These notes report only estimates from a machine-learned model of what the named methods would give, not calculations or measurements. Some random noise has been added.

The estimated r²SCAN relaxed film-substrate work of separation for iridium(111) on rock salt-structured tantalum nitride (001) with a sheet density of 4.2e14 C atoms per cm² between them (remark: not checked against measurements) is about 3.13 J/m².
Applied to gold(111)/scandium oxide (110) with an amount of Cl equivalent to 1/3 ML between film and substrate (remark: not checked against measurements), estimated r²SCAN gives the relaxed work of separation (impurity left on the energetically preferred surface) as about 0.47 J/m².
With exchange and correlation described by estimated HSE06, the complex binding energy (neutral defects, energy cost of separating the pair) for a defect pair of gallium substituting for aluminum and the lithium interstitial (Ga_Al–Li_i) in rhombohedral perovskite AlLaO3 is about 0.83 eV.
The estimated r2SCAN+rVV10 value of the relaxed work of adhesion for the bismuth(0001)/polar orthorhombic hafnia-structured hafnium oxide (110) boundary decorated with 13.7 atoms of Mn per square nanometre (remark: this method failed a lab check: a work of adhesion's change between two substrates) is 1.6 J/m².
As for H at an interstitial site placed at the rhodium germanide-on-silicon(100) interface (remark: an idealized interface), the segregation energy (best interface site versus semiconductor bulk, negative values favour pile-up) with estimated r²SCAN comes out at -1.15 eV.
Based on estimated r²SCAN, the relaxed interfacial work of separation for antimony(0001) on gallium nitride (11-20) with F at 1.57 monolayer coverage where the two meet (remark: not checked against measurements) is estimated at 0.63 J/m².
Estimated HSE06 predicts the binding energy (positive if they attract) (between neutral defects) for the (As$_{Si}$–Sc$_{i}$) defect complex in diamond cubic silicon (Fd-3m) to be 0.23 eV.
Modelling the vacancy-Al pair (V(F)–Al(Ca)) in cubic CaF₂ with estimated HSE06, one finds that the association energy for neutral defects (energy cost of separating the pair) is -0.1 eV.
In this work, the relaxed separation work for a layer of barium(110) on a substrate of Y-terminated yttrium diboride (11-21) with C at a coverage of 0.71 ML sandwiched between them (remark: this method has passed no lab check, and failed one on pairs that react) at the estimated r2SCAN+rVV10 level is about 1.7 J/m².
This section concerns a Nb–Pd defect pair (Nb_Ge–Pd_Ge) in zinc-blende Si0.5Ge0.5 (F-43m, alloy with ordered site occupancy), whose E_bind (isolated defects minus complex) for neutral pair from neutral constituents in estimated HSE06 is 1.5 eV.
The estimated r²SCAN value of the segregation energy (minimum dopant energy over interface sites minus its energy within the semiconductor) for interstitial Mn where YPb2 meets silicon(100) (remark: an idealized interface) is about -2.09 eV.
Method: estimated HSE06; property: binding energy (positive if they attract) (between neutral defects); structure: substitutional Cl neighboring substitutional Hf (ClGe–HfGe) in Ge; value: about 2.1 eV.
The estimated r²SCAN work of adhesion (energy per area to part the interface into relaxed surfaces, leaving the impurity where the energy is lower) for a layer of titanium nitride (001) on a substrate of palladium silicide (11-21) with 13.2 B atoms per square nanometre sandwiched between them (remark: not checked against measurements) is 1.69 J/m².
Estimated r²SCAN impurity-modified work of separation for tantalum(110)/YLF(101) with B at an areal density of 10.9 nm^-2 between film and substrate (remark: not checked against measurements): 0.8 J/m².
